Note: every value here is a machine-learned estimate of the named method's result; none was calculated or measured. Some random noise has been added.

At the ML-estimated r2SCAN level, the segregation energy (best interface site versus semiconductor bulk, negative values favour pile-up) for one S atom in an interstitial position at the interface between Cr3Ga and Si (100) (remark: an idealized interface) is -3.04 eV.
In the ML-estimated r2SCAN description of the C interstitial at the interface that Si (111) forms with Sb (remark: an idealized interface), the segregation energy (dopant energy at the best interface site minus that inside the semiconductor) is -1.6 eV.
We consider the Mn_i defect at the plane of contact between Au2Ga and Si (110) (remark: an idealized interface), for which the ML-estimated r2SCAN segregation energy (final minus initial energy as the dopant leaves the semiconductor interior for the best interface site) is -0.72 eV.
If ML-estimated r2SCAN is used for an interface between Tl and SiGe (110) containing one Sc atom in an interstitial position (remark: an idealized interface), the resulting solute segregation energy (energy with the dopant at its preferred interface site less that with it in the semiconductor) is about -2.38 eV.
Using ML-estimated r2SCAN, we find that the interface segregation energy (referenced to the dopant inside the semiconductor, negative if the best interface site attracts it) for an extra vanadium atom between lattice sites at the plane of contact between W and SiGe (110) (remark: an idealized interface) is about -2.98 eV.
In the case of one S atom in place of a host Si atom at the interface of Si (100) with an overlayer of ScP (remark: an idealized interface), the interface segregation energy (lowest-energy interface site minus semiconductor bulk site) from ML-estimated r2SCAN is -1.7 eV.
Modelling substitutional Bi on the Si site at the junction of Rh2Ge and SiGe (100) (remark: an idealized interface) with ML-estimated r2SCAN, one finds that the segregation energy (negative when the best interface site is more stable than a site inside the semiconductor) is about -1.5 eV.
For Al occupying one Si site at the buried interface of ZrAg-covered Si (100) (remark: an idealized interface), the bulk-to-interface transfer energy (dopant energy at the best interface site minus that in the semiconductor) expected from ML-estimated r2SCAN is -1.9 eV.
The interfacial segregation energy (energy at the preferred interface site, taking the semiconductor interior as zero) obtained with ML-estimated r2SCAN for a single Zn interstitial where TiCu2Al meets Si (110) (remark: an idealized interface) is -2.8 eV.
Result for an extra Ag atom between lattice sites located at the SiGe (100)/MoIr3 boundary (remark: an idealized interface), ML-estimated r2SCAN level, segregation energy (dopant energy at the best interface site minus that inside the semiconductor): -2.2 eV.
Next is In on a host lattice site at the interface of Ge (100) with an overlayer of Lu5Si3 (remark: an idealized interface), where ML-estimated r2SCAN puts the segregation energy (best interface site versus semiconductor bulk, negative values favour pile-up) at -1.1 eV.
For the best-site segregation energy for one N atom in an interstitial position at the interface between Be and Ge (111) (remark: an idealized interface), the ML-estimated r2SCAN value is about -2.4 eV.
According to ML-estimated r2SCAN, the segregation energy for the W/Si (111) heterointerface hosting a single Te atom replacing Si (remark: an idealized interface) equals -1.6 eV.
For the dopant segregation energy of an interstitial Pt atom where Gd3Si5 meets SiGe (110) (remark: an idealized interface), ML-estimated r2SCAN yields -3.2 eV.
Modelling the Sc interstitial placed at the EuSi2-on-Si (110) interface (remark: an idealized interface) with ML-estimated r2SCAN, one finds that the interfacial segregation energy (energy at the preferred interface site, taking the semiconductor interior as zero) is -3.5 eV.
